According to ML-DFT (r2SCAN), Ca2RhNi3 [P-3m1] has a permittivity at 633 nm (ε2) of 18.
At the ML-DFT (r2SCAN) level, ordered Cd0.5Mg0.5GeAs2 [I-4, tetragonal] shows an isochoric specific heat at 298 K of 0.32 J/(g K).